A fitted model's guesses for real and hypothetical materials

With ML-r2SCAN, we obtain for NpBa₂CsO₅ (Immm, #71) a B_0 of 66 GPa.
With ML-r2SCAN, we obtain for Hf₄O₅H₆ (P2₁/m, #11) a B_0 of 187 GPa.
With ML-r2SCAN, we obtain for FeLuLiH₆ (F-43m, #216) a B_0 of 83 GPa.
Calculations on Zr₈Ga₁₅NiTe₈ (C2, #5) with ML-r²SCAN+rVV10 yield a B_0 of 82 GPa.